Surrogate-model predictions

film of rhombohedral Sb2Te2Se(0001) on corundum-type Cr2O3(0001)
functional: estimated r2SCAN+rVV10
work of interfacial separation: 0.51 J/m2

Mo(110)–SrMoO4(112) interface
functional: estimated r2SCAN+rVV10
remark: this method failed a lab check: a work of adhesion's change between two substrates
work of separation (WoS): 1.32 J/m2

P63/mmc Sr(10-11) on P42/mnm CoGa3(111)
functional: estimated r2SCAN+rVV10
work of interfacial separation: 1.91 J/m2

film of hexagonal WC(10-10) on cubic TbNiSb(110)
functional: estimated r2SCAN+rVV10
remark: this method failed a lab check: work of separation
work of interfacial separation: 2.95 J/m2

film of FeSi-type PdGa(111) on t-HfO2(101)
functional: estimated r2SCAN+rVV10
remark: this method failed a lab check: work of separation
work of interfacial separation: 1.13 J/m2

Pm-3m MgAg(100) on Fd-3m HfMo2(100)
functional: estimated r2SCAN+rVV10
work of interfacial separation: 3.1 J/m2

film of hexagonal TiSe(10-10) on body-centered cubic Mo(100)
functional: estimated r2SCAN+rVV10
work of interfacial separation: 3.02 J/m2

film of cubic LaPt2(100) on cubic SrPd2(100)
functional: estimated r2SCAN+rVV10
work of interfacial separation: 3.36 J/m2

film of tetragonal Ba2Nb5O9(001) on orthorhombic V3B4(110)
functional: estimated r2SCAN+rVV10
work of interfacial separation: 1.91 J/m2

film of face-centered cubic Pd(100) on orthorhombic Bi2GeO5(110)
functional: estimated r2SCAN+rVV10
remark: this method failed a lab check: work of separation
work of interfacial separation: 1.3 J/m2

film of orthorhombic AuSn4(001) on hexagonal InGaO3(0001)
functional: estimated r2SCAN+rVV10
remark: this method failed a lab check: work of separation
work of interfacial separation: 0.91 J/m2

Pt3Sn(111) on Sn-ended SrSnO3(010) (orthorhombic perovskite structure)
functional: estimated r2SCAN+rVV10
remark: this method failed a lab check: a work of adhesion's change between two substrates
work of separation (WoS): 1.71 J/m2

film of α-V3S(101) on α-Ga(100)
functional: estimated r2SCAN+rVV10
work of interfacial separation: 2.38 J/m2

film of fcc Cu(100) on tetragonal NbPd3(101)
functional: estimated r2SCAN+rVV10
work of interfacial separation: 3.49 J/m2

film of monoclinic Pd7Se2(001) on hexagonal KSnAs(10-10)
functional: estimated r2SCAN+rVV10
remark: this method failed a lab check: work of separation
work of interfacial separation: 1.44 J/m2

film of hexagonal Hf5Si3(10-10) on Pu2C3-type Y2C3(100)
functional: estimated r2SCAN+rVV10
work of interfacial separation: 3.19 J/m2